These calculated values have been blurred a little, so none is exact

Calculations on the Sr_Zr substitutional defect in the first coordination shell of H at an interstitial site in monoclinic ZrO2 [P21/c] with approximate HSE06 (remark: the host may rearrange around Sr_Zr–H_i(+1)) yield a transition level above valence band (+1/-1) of 0.7 eV.
Calculations on Sc on Hf's site next to Si on Hf's site in polar orthorhombic HfO2 with approximate HSE06 yield a transition level above valence band (-2/-3) of 4.89 eV.